In(101) on Sb2O3(100) (valentinite structure) was studied in ML-r2SCAN+rVV10 (remark: this method failed a lab check), where its W_sep equals 0.24 J/m^2.
Within ML-r2SCAN+rVV10, Cu3Au(111) in contact with TiSi(110) (FeB structure) (remark: this method failed a lab check) is found to have a W_sep of 2.66 J/m^2.
Within ML-r2SCAN+rVV10, Mo(110) in contact with B-terminated AlB2(0001) (aluminium diboride structure) (remark: this method failed a lab check) is found to have a W_sep of 5.22 J/m^2.
Cu3Au(111) in contact with ZnTiO3(0001) (ilmenite structure) was studied in ML-r2SCAN+rVV10 (remark: this method failed a lab check), where its W_sep equals 1.08 J/m^2.
Within ML-r2SCAN+rVV10, Cu(111) on SrMoO3(110) (cubic perovskite structure) (remark: this method failed a lab check) is found to have a W_sep of 1.50 J/m^2.
Within ML-r2SCAN+rVV10, TiN(001) on B-ended ScB2(0001) (aluminium diboride structure) (remark: this method failed a lab check) is found to have a W_sep of 3.28 J/m^2.
Au(111) on Ta2C(01−11) (anti-CdI2 structure) was studied in ML-r2SCAN+rVV10 (remark: this method failed a lab check), where its W_sep equals 3.04 J/m^2.
Within ML-r2SCAN+rVV10, Mg(0001) in contact with PbF2(110) (fluorite structure) (remark: this method failed a lab check) is found to have a W_sep of 0.82 J/m^2.
Within ML-r2SCAN+rVV10, Mo(110) in contact with OsB2(210) (ruthenium diboride structure) (remark: this method failed a lab check) is found to have a W_sep of 4.52 J/m^2.
CuPd(110) in contact with C(110) (diamond structure) was studied in ML-r2SCAN+rVV10 (remark: this method failed a lab check), where its W_sep equals 3.78 J/m^2.
Within ML-r2SCAN+rVV10, Bi(0001) in contact with ZrO2(−111) (baddeleyite structure) (remark: this method failed a lab check) is found to have a W_sep of 0.38 J/m^2.
Within ML-r2SCAN+rVV10, Pt3Sn(111) in contact with TiSi2(001) (C54 structure) (remark: this method failed a lab check) is found to have a W_sep of 3.60 J/m^2.
Ca(001) in contact with TaN-terminated Ta2N(−12−11) (ε-Fe2N structure) was studied in ML-r2SCAN+rVV10 (remark: this method failed a lab check), where its W_sep equals 1.89 J/m^2.
Ir(001) in contact with Ta2C(0001) (anti-CdI2 structure) was studied in ML-r2SCAN+rVV10 (remark: this method failed a lab check), where its W_sep equals 6.59 J/m^2.
Zr(0001) in contact with Ta2O5(111) (B-type pentoxide structure) was studied in ML-r2SCAN+rVV10 (remark: this method failed a lab check), where its W_sep equals 2.79 J/m^2.
Within ML-r2SCAN+rVV10, Cr(110) in contact with NiSi2(111) (fluorite structure) (remark: this method failed a lab check) is found to have a W_sep of 3.51 J/m^2.
Ir(001) in contact with NiGe(111) (MnP structure) was studied in ML-r2SCAN+rVV10 (remark: this method failed a lab check), where its W_sep equals 4.12 J/m^2.
CuPd(110) in contact with B-terminated HfB2(0001) (aluminium diboride structure) was studied in ML-r2SCAN+rVV10 (remark: this method failed a lab check), where its W_sep equals 4.27 J/m^2.
Within ML-r2SCAN+rVV10, Y(0001) in contact with Si2N2O(010) (sinoite structure) (remark: this method failed a lab check) is found to have a W_sep of 3.15 J/m^2.
Within ML-r2SCAN+rVV10, Zn(0001) in contact with CaF2(111) (fluorite structure) (remark: this method failed a lab check) is found to have a W_sep of 0.33 J/m^2.
Rh(111) in contact with TaC(110) (rock salt structure) was studied in ML-r2SCAN+rVV10 (remark: this method failed a lab check), where its W_sep equals 5.14 J/m^2.
Within ML-r2SCAN+rVV10, Mg(0001) in contact with RuB2(110) (ruthenium diboride structure) (remark: this method failed a lab check) is found to have a W_sep of 2.62 J/m^2.
Within ML-r2SCAN+rVV10, AgMg(110) in contact with LiYF4(112) (scheelite structure) (remark: this method failed a lab check) is found to have a W_sep of 0.56 J/m^2.
Within ML-r2SCAN+rVV10, Al(111) on SiO2(0001) (quartz structure) (remark: this method failed a lab check) is found to have a W_sep of 0.22 J/m^2.
Within ML-r2SCAN+rVV10, Al(111) in contact with Nb2O5(100) (B-type pentoxide structure) (remark: this method failed a lab check) is found to have a W_sep of 1.25 J/m^2.
NiAl(110) in contact with Mg-terminated KMgF3(001) (cubic perovskite structure) was studied in ML-r2SCAN+rVV10 (remark: this method failed a lab check), where its W_sep equals 0.51 J/m^2.
Within ML-r2SCAN+rVV10, Ir(001) in contact with Nb2C(0001) (anti-CdI2 structure) (remark: this method failed a lab check) is found to have a W_sep of 6.55 J/m^2.
Within ML-r2SCAN+rVV10, Sr(111) in contact with Re-terminated ReB2(0001) (rhenium diboride structure) (remark: this method failed a lab check) is found to have a W_sep of 2.04 J/m^2.
Within ML-r2SCAN+rVV10, Be(0001) in contact with VN(110) (rock salt structure) (remark: this method failed a lab check) is found to have a W_sep of 3.11 J/m^2.
In(101) on MoO2(−101) (tugarinovite structure) was studied in ML-r2SCAN+rVV10 (remark: this method failed a lab check), where its W_sep equals 0.67 J/m^2.
Within ML-r2SCAN+rVV10, Hf(0001) in contact with Pt2Si(100) (ThH2 structure) (remark: this method failed a lab check) is found to have a W_sep of 4.40 J/m^2.
Sb(0001) in contact with KBr(001) (rock salt structure) was studied in ML-r2SCAN+rVV10 (remark: this method failed a lab check), where its W_sep equals 0.20 J/m^2.